Surrogate-model predictions

When Fddd Sc2Se3(001) on Pnma LaFeO3(100) is calculated with ML-r²SCAN+rVV10, the work of separation is 1.4 J/m².

When P4/mmm MnPd(001) on I41md NbP(103) is calculated with ML-r²SCAN+rVV10, the work of separation is 3.4 J/m².

We ran ML-r²SCAN+rVV10 on a tetragonal Sr₂TiO₄ (001)/PbFCl-type NdSF (001) junction and found that its work of separation is 0.9 J/m².

When a TiO₂ (101) (P4₂/mnm)/cubic Na₂S (111) junction is calculated with ML-r²SCAN+rVV10, the work of separation is 0.4 J/m².

We ran ML-r²SCAN+rVV10 on P42/nmc HfO2(001) on I4/mmm La2O2Te(102) and found that its work of separation is 0.8 J/m².

We ran ML-r²SCAN+rVV10 on a cubic HgF₂ (111)/B3 BeTe (111)B junction and found that its work of separation is 1.8 J/m².

When a cubic NaBr (100)/B3 BeTe (110) junction is calculated with ML-r²SCAN+rVV10, the work of separation is 0.2 J/m².

We ran ML-r²SCAN+rVV10 on Pnma NiSi(111) on Fm-3m Ni(110) and found that its work of separation is 4.7 J/m².